Machine-learning estimates for materials that may not exist (not first-principles results).

| compound | method | remark | density [g/cm³] |
|---|---|---|---|
| amorphous Ge-As-Se (38 at.% As and 19 at.% Se, balance Ge) | ML-r²SCAN+rVV10 | a learned potential made the glass | 4.9 |